Rough figures, taken from calculations and perturbed at random.

With the approximate DFT-HSE06 functional, the charge-state transition level (0/+1) under the CBM for N on Se's site next to a vacancy of W in 2H-WSe2 (P63/mmc) (remark: N_Se–v_W(0) is lower with its parts further apart; at or just beyond a band edge in HSE06) works out to about 1.6 eV.
Density functional theory with approximate DFT-HSE06 puts the charge-state transition level (+1/+2) under the CBM for Pt_Si–S_Si in diamond cubic silicon at about 1.32 eV.
For the charge-state transition level (-1/0) under the CBM for Al on Si's site in 3C-SiC (F-43m) (remark: Al_Si(0) may not be converged), the approximate DFT-HSE06 value is 1.85 eV.
Approximate DFT-HSE06 | interstitial F in CaF2 (Fm-3m) (remark: the host may rearrange around F_i(+1)) | charge-state transition level (0/+1) under the CBM | 8.44 eV
The approximate DFT-HSE06 prediction for the charge-state transition level (0/+1) under the CBM of In on Si's site next to interstitial Fe in diamond cubic Si (Fd-3m) is 1.14 eV.
For Al on La's site next to Sr on La's site in hexagonal La2O3 (P-3m1) (remark: the host may rearrange around Al_La–Sr_La(+1)), the approximate DFT-HSE06 charge-state transition level (0/+1) under the CBM is about 5.3 eV.
Estimated charge-state transition level (+1/+2) under the CBM for Ag_Zn–Sn_Zn in wurtzite zinc oxide (P63mc) (approximate DFT-HSE06): 1.91 eV.
Estimated charge-state transition level (0/+1) under the CBM for Y_Al–v_Al in wurtzite aluminum nitride (P63mc) (remark: Y_Al–v_Al(+1) can rearrange into a lower defect; Y_Al–v_Al can rearrange into a lower defect; the host may rearrange around Y_Al–v_Al(+1)) (approximate DFT-HSE06): 4.79 eV.
Our approximate DFT-HSE06 estimate of the charge-state transition level (-2/0) under the CBM for Al_Si–H_i in zircon-type hafnium silicate is about 1.66 eV.
The value we adopt for the approximate DFT-HSE06 charge-state transition level (0/+1) under the CBM of Hf_Zr–v_O in monoclinic zirconia is 1.0 eV.
